Machine-learning estimates, not calculations

Task: estimate the ML-estimated HSE06 result for the Y-In pair (YHf–InHf) in monoclinic HfO2 (remark: shallow levels aren't counted).
Answer: donor level (0/+1) below Ec 5.41 eV

Task: estimate the ML-HSE06 result for Si on C's site next to interstitial C in C (space group Fd-3m).
Answer: binding energy for Si_{C}^0 + C_{i}^0 ⇌ (Si_{C}-C_{i})^0 (isolated defects minus complex) 1.21 eV

Q: What does ML-HSE06 give for the H-C pair (H_{i}–C_{i}) in monoclinic ZrO2 (remark: shallow levels aren't counted)?
A: The transition level (-1/+1) above Ev is 3.18 eV.

Task: estimate the ML-HSE06 result for the As-Ag pair (AsTe–AgCd) in CdTe (remark: shallow levels aren't counted).
Answer: double acceptor level (-2/-1) above Ev 0.69 eV

Task: estimate the ML-estimated HSE06 result for Si on Sb's site next to interstitial Cu in zinc-blende GaSb (space group F-43m).
Answer: binding energy for Si_{Sb}^-1 + Cu_{i}^+1 ⇌ (Si_{Sb}-Cu_{i})^0 (isolated defects minus complex) 0.39 eV

Q: What does ML-estimated HSE06 give for Mg on Si's site next to interstitial N in beta-Si3N4 (space group P63/m)?
A: The binding energy for Mg_{Si}^0 + N_{i}^+2 ⇌ (Mg_{Si}-N_{i})^+2 (isolated defects minus complex) is 3.04 eV.

Q: What does ML-predicted HSE06 give for the Mn-Ca pair (Mn_{i}–Ca_{Ga}) in GaN (remark: shallow levels aren't counted)?
A: The donor level (0/+1) above Ev is 2.21 eV.

Task: estimate the ML-estimated HSE06 result for the O-Si pair (O_{i}–Si_{O}) in wurtzite BeO (space group P6_3mc, no. 186) (remark: shallow levels aren't counted).
Answer: transition level (+2/+4) above Ev 1.78 eV

Q: What does ML-predicted HSE06 give for the Ni-Co pair (Ni_{i}–Co_{i}) in Si (remark: shallow levels aren't counted)?
A: The donor level (0/+1) above Ev is 1.02 eV.

Task: estimate the ML-predicted r²SCAN result for Fe_{i} diffusion in 4H-SiC (space group P6_3mc, no. 186) (charge state +3).
Answer: migration barrier 2.75 eV

Task: estimate the ML-estimated HSE06 result for the Ta-Cu pair (TaLa–CuAl) in rhombohedral LaAlO3 (space group R-3c, no. 167).
Answer: binding energy for Cu_{Al}^-2 + Ta_{La}^+1 ⇌ (Cu_{Al}-Ta_{La})^-1 (isolated defects minus complex) 0.73 eV

Task: estimate the ML-predicted r²SCAN result for O migration by the vacancy mechanism in GaAs (space group F-43m) (zinc-blende, on As's site, paired with a vacancy of As, charge -2).
Answer: migration barrier 2.69 eV

Task: estimate the ML-predicted HSE06 result for the F-N pair (F_{i}–N_{O}) in rutile SnO2 (space group P4_2/mnm, no. 136).
Answer: binding energy for N_{O}^+4 + F_{i}^+1 ⇌ (N_{O}-F_{i})^+5 (isolated defects minus complex) 1.71 eV

Task: estimate the ML-estimated r²SCAN result for Mn_{i} diffusion in θ-Al2O3 (space group C2/m, no. 12) (charge state +1).
Answer: migration barrier 0.35 eV

Q: What does estimated r²SCAN give for interstitial vanadium diffusion in zinc-blende BAs (space group F-43m, no. 216) (charge state +2)?
A: The migration barrier is 2.82 eV.

Task: estimate the ML-estimated r²SCAN result for diffusion of Ti-site Cr via Ti vacancies in rock-salt TiC (space group Fm-3m, no. 225).
Answer: migration barrier 5.21 eV

Q: What does ML-estimated HSE06 give for the Na-F pair (Na_{i}–F_{O}) in MgO (remark: shallow levels aren't counted)?
A: The transition level (0/+2) above Ev is 6.13 eV.

Q: What does ML-predicted HSE06 give for the N-I pair (N_{i}–I_{O}) in bixbyite In2O3 (space group Ia-3, no. 206) (remark: shallow levels aren't counted)?
A: The transition level (0/+2) above Ev is 1.61 eV.

Task: estimate the ML-predicted HSE06 result for the H-Fe pair (H_{i}–Fe_{i}) in alpha-quartz SiO2 (space group P3_221, no. 154) (remark: shallow levels aren't counted).
Answer: donor level (0/+1) above Ev 4.81 eV

Q: What does ML-estimated HSE06 give for the Hf-Be pair (HfGe–BeGe) in hexagonal GeO2 (remark: shallow levels aren't counted)?
A: The donor level (0/+1) above Ev is 0.79 eV.

Task: estimate the estimated HSE06 result for interstitial Cl next to interstitial F in 2H-WS2 (space group P63/mmc).
Answer: binding energy for Cl_{i}^+1 + F_{i}^-1 ⇌ (Cl_{i}-F_{i})^0 (isolated defects minus complex) 0.92 eV

Q: What does ML-estimated HSE06 give for the Li-Ga pair (Li_{i}–Ga_{i}) in β-Ga2O3 (space group C2/m, no. 12)?
A: The binding energy for Ga_{i}^+1 + Li_{i}^+1 + 2 e⁻ ⇌ (Ga_{i}-Li_{i})^0 (isolated defects minus complex) is -0.02 eV.

Task: estimate the estimated HSE06 result for the Li-Re pair (Li_{i}–Re_{Zn}) in ZnO (remark: shallow levels aren't counted).
Answer: triple donor level (+2/+3) above Ev 1.47 eV

Task: estimate the ML-predicted HSE06 result for the Li-Li pair (LiB–LiB) in hexagonal BN.
Answer: binding energy for Fermi energy at mid-gap (isolated defects minus complex) 0.8 eV